Compound & Space group & Case & Theory & Remark & Result \\
\hline
aluminum oxide Al32O47 & P2 & - & ML-DFT-r2SCAN & - & average electron effective mass 0.88 mₑ \\
LaInSeSO & Pm & (101) surface & ML-r2SCAN+rVV10 & - & E_surf 0.77 J m⁻² \\
InOAt & Fddd & At–O antisite pair, charge: 0 & ML-DFT-r2SCAN & - & antisite pair formation energy (nearby sites) 5.09 eV \\
TmSbO4 & C2/c & vacancy-mediated O self-diffusion, ion charge: -2, path: the easiest & ML-HSE06 on a learned potential's paths & - & barrier height for migration 0.70 eV \\
MgZr & Pm-3m & - & ML-DFT-r2SCAN & - & ħω_p 3.41 eV \\
Cs2Au2Sn intermetallic & I4/mmm & (114) facet & ML-DFT-r2SCAN & - & E_surf 0.22 J m⁻² \\
zirconium manganese arsenide ZrMnAs2 & P-6m2 & - & ML-DFT-r2SCAN & - & predicted band-gap energy 0.00 eV \\
SrCuSn4 & P21/m & - & ML-DFT-r2SCAN & - & ħω_p 4.70 eV \\
β-Al0.75In0.5Ga0.75O3/β-Al0.5Ga1.5O3 on β-Al0.25Ga1.75O3(010) & - & - & an ML model of a dielectric-dependent hybrid+SOC & this method failed a lab check & conduction band offset ΔEc (positive if lower in the first layer) 0.57 eV \\
orthorhombic BaBr2(100) covered by tetragonal CoPt(001) & - & - & ML-r2SCAN+rVV10 with HSE06 band edges & this method failed a lab check & Schottky barrier to the conduction band 2.08 eV \\
radium manganese phosphide RaMn2P4 & Immm & - & ML-DFT-r2SCAN & - & B0 55 GPa \\
trigonal SrMg2N2(10-11) covered by fcc Pd(111), coincidence cell 3 & - & - & ML-r2SCAN+rVV10 with HSE06 band edges & this method failed a lab check & Schottky barrier to the conduction band 2.02 eV \\
double-layer NbCoTe3 & - & - & ML-r2SCAN+rVV10 & this method failed a lab check & interfacial work of separation 0.344 J m⁻² \\
amorphous Si68Mg22La10 oxynitride with 22% N & - & - & ML-DFT-r2SCAN & a learned potential made the glass & predicted band gap Eg including band-tail states 3.50 eV \\
HfP9 & P21 & (010) surface & ML-DFT-r2SCAN & - & E_surf 0.36 J m⁻² \\
junction between BaZr0.25Hf0.75O3 and Ba0.5Sr0.5HfO3 (substrate: NdScO3(001)) & - & - & an ML model of a dielectric-dependent hybrid+SOC & this method failed a lab check & conduction band offset ΔEc (positive if lower in the first layer) 0.39 eV \\
MgCdSi2P4 & I-4 & neutral Mg vacancy, Mg-rich & ML-DFT-r2SCAN & - & formation enthalpy 4.38 eV \\
lithium silver niobium oxide Li3AgNb4O12 & Im-3 & (321) facet & ML-DFT-r2SCAN & - & E_surf 1.03 J m⁻² \\
film of Er5Si3 on InAlAs2(110) & - & - & ML-DFT-r2SCAN & - & areal energy density of the interface -0.66 J m⁻² \\
Ba3Sc2HfAs6 & C2/m & - & ML-r2SCAN+rVV10 & - & ħω_p 2.78 eV \\
Y3PdZn2 & P-3m1 & - & ML-DFT-r2SCAN & - & electron-phonon resistivity at 300 K 45.6 micro-ohm cm \\
SiO2(101) (P41212)/cubic BaSnO3(100) stack & - & - & ML-r2SCAN+rVV10 with HSE06 band edges & - & valence band offset ΔEv (positive if lower in the substrate) -1.27 eV \\
zinc nickel fluoride ZnNi3F8 & R-3 & - & ML-r2SCAN+U & - & B0 104 GPa \\
Al0.67Y0.23Sr0.1O0.472N0.652 glass & - & - & ML-r2SCAN+rVV10 & a learned potential made the glass & E 143 GPa \\